Surrogate-model predictions for materials that may not exist (not first-principles results).

Crystal & Space group & Method & Conduction-band effective mass [m₀] \\
\hline
C11H17Br2InCl4OS & P-1 & ML-r2SCAN+rVV10 & 5 \\
C$_{11}$H$_{12}$ClN & No. 4 & ML-r2SCAN+rVV10 & 5 \\